These calculated values have been blurred a little, so none is exact

Task: estimate the approximate HSE06 result for a Ge_Si substitution paired with a H_i interstitial in 4H-SiC.
Answer: energy of the +1/-1 transition below the conduction band bottom 1.33 eV